crystal  space group  system  theory  remark  result
NbMn4Cu27  Cm, no. 8  (001) facet  an ML model of the study of adsorption in HSE06 (starting from r²SCAN's structures)  -  HSE06 ΔE_ads(O) 0.0 eV
BiSe4  P21, no. 4  -  ML-r²SCAN+rVV10  -  formation energy -0.1 eV atom⁻¹
In0.125Al0.3125Ga0.5625N/Mg0.0625Cd0.1875Zn0.75O heterostructure, (10−10) orientation, at the in-plane lattice constant of ZnO  -  -  ML-HSE06 + spin-orbit coupling  this method failed a lab check  ΔEv (In0.125Al0.3125Ga0.5625N relative to Mg0.0625Cd0.1875Zn0.75O) -0.1 eV
BTeO3·H2O  P21/c, no. 14  -  ML-r²SCAN+rVV10  -  formation energy -1.5 eV atom⁻¹
amorphous SiO2-Al2O3-ZnO (molar ratio 76.2:10.5:13.3)  -  -  ML-r²SCAN with HSE06's shift  a learned potential made the glass; this method failed a lab check  predicted Tauc band gap 5.6 eV
Mg14Zn2AsP7N24  P2/m, no. 10  -  ML-r²SCAN  -  static dielectric constant ε0 13
LiPtRhO4  Imma, no. 74  -  ML-r²SCAN  -  predicted bandgap energy 1.4 eV
Sc5Si3–Si (100) interface, with Te segregation  -  -  ML-r²SCAN  -  specific interfacial energy 0.7 J/m2
GaAs/ZnTe0.1875Se0.8125 heterostructure, (001) orientation, at the in-plane lattice constant of GaAs  -  -  ML-HSE06 + spin-orbit coupling  this method failed a lab check  ΔEc (ZnSe0.8125Te0.1875 relative to GaAs) 0.2 eV
TbCdB5O10  P21/c  -  ML-r²SCAN, quasi-harmonic to first order  -  direction-averaged linear expansion coefficient αL(300 K) computed with the r2SCAN functional 5 ppm/°C
WMoS4  Amm2, no. 38  Co-on-W substitution  ML-HSE06  further charges may be stable  ε(0/-1) − Ev 0.4 eV
P4/mmm TiAl(110) on I-42m Cu2CdSnS4(103)  -  -  ML-r²SCAN+rVV10 with HSE06 band edges  this method failed a lab check  Schottky barrier to the conduction band 0.3 eV